Estimated by a model fitted to DFT

- C2/m TaTe2(20-1) on P63/mmc Er(0001): ML-r²SCAN+rVV10 ideal work of separation (W_sep) 2.2 J m⁻²
- trigonal Ge2As2Te5(0001) on top of orthorhombic Zn2SnO4(010) [spinel (110)]: ML-r²SCAN+rVV10 ideal work of separation (W_sep) 0.5 J m⁻²
- hexagonal Hf(0001) on top of Cu3Au-type VIr3(100): ML-r²SCAN+rVV10 ideal work of separation (W_sep) 6.4 J m⁻²
- interface between CuZn(110) and Y-terminated YB2(11−21) (aluminium diboride structure): ML-r²SCAN+rVV10 (remark: this method has passed no lab check, and failed one on pairs that react) separation work 2.1 J m⁻²
- trigonal Co2AlSi2(0001) on top of tetragonal CsN3(100): ML-r²SCAN+rVV10 (remark: this method failed a lab check: work of separation) ideal work of separation (W_sep) 0.5 J m⁻²
- face-centered cubic Al(110) on top of cubic CsPbBr3(110): ML-r²SCAN+rVV10 (remark: this method failed a lab check: work of separation) ideal work of separation (W_sep) 0.4 J m⁻²
- cubic ZrMo2(111) on top of β-Co(111): ML-r²SCAN+rVV10 ideal work of separation (W_sep) 4.7 J m⁻²
- Fm-3m TaC(100) on Pm-3m YbIn(111): ML-r²SCAN+rVV10 ideal work of separation (W_sep) 1.8 J m⁻²
- tetragonal WSi2(101) on top of trigonal TiSe2(0001): ML-r²SCAN+rVV10 ideal work of separation (W_sep) 0.7 J m⁻²
- tetragonal Ni3P(110) on top of tetragonal LaOCl(001): ML-r²SCAN+rVV10 (remark: this method failed a lab check: work of separation) ideal work of separation (W_sep) 0.5 J m⁻²
- hexagonal Ta2GaC(0001) on top of trigonal HfTe2(0001): ML-r²SCAN+rVV10 ideal work of separation (W_sep) 1.5 J m⁻²
- hexagonal SrAg5(10-10) on top of rhombohedral Ca2PI(0001): ML-r²SCAN+rVV10 (remark: this method failed a lab check: work of separation) ideal work of separation (W_sep) 0.4 J m⁻²
- TaN(10-10) (P-6m2) on top of cubic TiW(110) [bcc (110)]: ML-r²SCAN+rVV10 ideal work of separation (W_sep) 4.1 J m⁻²
- interface between CuPd(110) and VB(101) (CrB structure): ML-r²SCAN+rVV10 (remark: this method has passed no lab check, and failed one on pairs that react) separation work 3.8 J m⁻²
- matlockite-type BaHCl(001) on top of tetragonal Ba3In2O6(001): ML-r²SCAN+rVV10 ideal work of separation (W_sep) 0.6 J m⁻²
- monoclinic MoTe2(001) on top of hexagonal Hf2S(10-12): ML-r²SCAN+rVV10 ideal work of separation (W_sep) 1.8 J m⁻²
- wurtzite-stannite Cu2HgSiS4(010) on top of wurtz-stannite Cu2MgSiSe4(010): ML-r²SCAN+rVV10 ideal work of separation (W_sep) 0.7 J m⁻²
- orthorhombic CaAg(001) on top of monoclinic Ni3Sn4(20-1): ML-r²SCAN+rVV10 ideal work of separation (W_sep) 1.9 J m⁻²
- cubic AgBr(110) on top of PbFCl-type NdSF(001): ML-r²SCAN+rVV10 ideal work of separation (W_sep) 0.7 J m⁻²
- cubic TmAu(110) on top of orthorhombic OsP2(101): ML-r²SCAN+rVV10 (remark: this method failed a lab check: work of separation) ideal work of separation (W_sep) 3 J m⁻²
- Im-3m Na(110) on R-3m PdCoO2(01-12): ML-r²SCAN+rVV10 ideal work of separation (W_sep) 1.5 J m⁻²
- P4/nmm HfSiS(001) on Pm-3m HfRu(110): ML-r²SCAN+rVV10 ideal work of separation (W_sep) 1.9 J m⁻²
- 2H delafossite AgAlO2(10-10) on top of tetragonal CdSiAs2(101): ML-r²SCAN+rVV10 ideal work of separation (W_sep) 0.6 J m⁻²
- cubic HfC(100) on top of tetragonal Mo2B(211): ML-r²SCAN+rVV10 ideal work of separation (W_sep) 3.4 J m⁻²